Estimates, from a fitted model

# ML-estimated compression modulus [gigapascals]; ML-estimated Debye temperature [K]; ML-estimated formation enthalpy [eV/atom]; ML-estimated thermal conductivity [W/(m K)]
Gd3Ru2P3: 102 300 -1.27 9.6
Hf13N34 (Amm2): 202 442 -0.95 9.2
Tb2Ti2Se7: 70 243 -1.60 0.78
C3O8: 7.4 232 -0.36 4.38
Rb5CaH7: 13.8 221 -0.34 1.64
Ga3InSb4 (P-43m): 53 248 -0.18 8.7
Ca0.92Ni4Sb1.86Sn10.14 (Im-3): 86 253 -0.29 17.4
V5GeP2: 184 530 -0.75 9.3
TmBrSe: 26.9 173 -2.12 2.60
GaIn2: 46.2 153 -0.03 58
Hf3TaMn8 (P63/mmc): 157 356 -0.22 7.9
LiHoO2: 108 423 -3.24 4.90
BaNi2Ga9: 77 290 -0.37 27.8
B0.75Cu2.25Sn: 112 299 0.01 40.6
Re2Ga: 272 365 -0.08 29.1
KTbF4 (I41/a): 58 324 -3.99 3.30